# Estimates from a network trained on simulations for real and hypothetical materials (not simulated directly)

At the ML-r2SCAN level, YAu on AlGaN2(000-1) shows an interface energy of 0.62 J/m^2. At the ML-r2SCAN level, amorphous SiO2 with a crystalline Sn3HfC4 metal gate (remark: a learned potential made the glass; this method failed a lab check) shows an effective work function of 4.12 eV. At the ML-r2SCAN level, Ac2O3 (actinium(III) oxide) (P-3m1) (temperature: 300) shows an isotopically pure average lattice thermal conductivity at 300 K (r2SCAN, BTE) of 4.0 W/(m·K). At the ML-r2SCAN+rVV10 level, NiSe3S3F2 (C2/m) (remark: without LO-TO splitting) shows a highest Γ-point phonon frequency of 547 cm-1. At the ML-r2SCAN level, ScPd deposited on CdSe(0001) shows an interface energy of -0.69 J/m^2. According to ML-r2SCAN+rVV10, the (10-1) surface of Be2Sn2AsP3 (C2) has a surface energy of 1.13 J/m^2. At the ML-r2SCAN+rVV10 with HSE06 band edges level, SrMoO4(101) with a CaAgP(10-10) overlayer shows a VBO (CaAgP − SrMoO4) of 4.93 eV. According to ML-r2SCAN+rVV10, monolayer MoSSe (S side down) on NbN(100) has an unrelaxed work of separation W_sep of 1.33 J/m^2. At the ML model of a dielectric-dependent hybrid + SOC level, La0.5Y0.5ScO3/BaTiO3 on BaZr0.25Ti0.75O3(001) (remark: this method failed a lab check) shows a CBO (BaTiO3 − La0.5Y0.5ScO3) of -2.78 eV. According to ML-r2SCAN, rubidium potassium silver fluoride (RbKAgF6) (Cm) has a shear modulus μ of 11.9 GPa. According to ML-r2SCAN+rVV10 with HSE06 band edges, Cu-site Co in Cu2Al2Te3S (C2) (remark: further charges may be stable) has an ε(+1/0) − Ev of 0.65 eV. According to ML-r2SCAN on a learned potential's paths, O vacancy diffusion in Mg2GePd2O8 (Imma) (ion charge: -2, path: the easiest) has an Em of 1.26 eV. According to an ML model of a dielectric-dependent hybrid + SOC, LaScO3/KTa0.5Sb0.5O3 on PbSn0.75Ti0.25O3(001) (remark: this method failed a lab check) has a CBO (KTa0.5Sb0.5O3 − LaScO3) of -1.75 eV. At the ML-r2SCAN+rVV10 level, Cs4Hf2Ti3Sn2Te15 (P2/m) shows a shear modulus μ of 12.2 GPa. At the ML-r2SCAN level, lithium holmium antimonide (Li3HoSb2) (P-3m1) shows an E_f of -0.98 eV atom⁻¹. At the ML-r2SCAN level, Zn2OSe (I-42d) (remark: without LO-TO splitting) shows a highest Γ-point phonon frequency of 461 cm-1.